Estimated by a model fitted to DFT

surrogate HSE06 predicts that the Sc_Hf substitutional defect as a nearest neighbour of one Na atom in an interstitial position in monoclinic HfO2 has a binding energy for all-neutral constituents of 5.48 eV.
ML-estimated HSE06 gives the H_Ge-Cr_i pair in germanium a binding energy of the neutral pair of 2.89 eV.
ML-predicted HSE06 gives the Cd_In substitutional defect directly beside the O interstitial in crystalline InGaZnO4, with Ga and Zn ordered in rows a complex binding energy for total charge +1 of 0.47 eV.
estimated HSE06 predicts that the nearest-neighbour pair of Be occupying one Al site and the Ca-on-Al substitution in α-Al2O3 has a binding energy for Be_Al(+1) + Ca_Al(0) → Be_Al–Ca_Al(+1) of 1.24 eV.
ML-estimated HSE06 predicts that Ba on Si's site next to Re on Si's site in α-quartz SiO2 has an equilibrium binding energy at mid-gap of 2.26 eV.
ML-estimated HSE06 gives a complex of one Be atom in place of a host Mg atom and the Mg monovacancy at nearest-neighbour separation in B1 MgO a binding energy for E_F pinned at mid-gap of 0.46 eV.
ML-estimated HSE06 gives a complex of Cl on the O site and the Y vacancy in cubic Y2O3 (space group Ia-3) an association energy for Cl_O(+1) + v_Y(+1) → Cl_O–v_Y(+2) of 2.28 eV.
estimated HSE06 gives interstitial fluorine next to a H_i interstitial in zinc-blende GaAs a defect-pair binding energy for F_i(-1) + H_i(+1) → F_i–H_i(0) of 0.95 eV.
ML-predicted HSE06 gives a complex of silver at a zirconium site and a C_i interstitial in zircon-type ZrSiO4 a binding energy of the neutral pair of 7.75 eV.
ML-HSE06 gives the nearest-neighbour configuration of one Se atom in place of a host O atom and N occupying one O site in bixbyite In2O3 a binding energy at E_F = the host's own trapped hole's level of -3.4 eV.
ML-HSE06 predicts that the Mg_Si-Y_Hf complex in hafnon (HfSiO4) has a binding energy (positive if they attract) (Mg_Si(+1) + Y_Hf(-1) → Mg_Si–Y_Hf(0)) of 0.57 eV.
ML-estimated HSE06 predicts that substitutional La on the Hf sublattice beside a Fe_Hf substitution in HfZrO4 (space group Pc) (an ordered alloy) has a binding energy (positive if they attract) (Fermi level at the host's own trapped hole's level) of 0.31 eV.
surrogate HSE06 gives Sc on C's site next to Sc on Si's site in 4H-SiC a binding energy of the 0 complex of 1.46 eV.
ML-predicted HSE06 gives the Mo_C substitutional defect and substitutional Lu on the C site on neighbouring sites in cubic diamond (C) a charge-conserving binding energy for Lu_C(-1) + Mo_C(0) → Lu_C–Mo_C(-1) of 1.68 eV.
ML-predicted HSE06 gives an interstitial Cu atom next to La on the Zn sublattice in wurtzite ZnO a fixed-charge binding energy (q = +2) of -0.33 eV.
ML-estimated HSE06 gives one P atom in place of a host Ge atom directly beside N occupying one Si site in SiGe, ordered as zinc blende (the real alloy is random) an equilibrium binding energy at the valence band's top of 0.03 eV.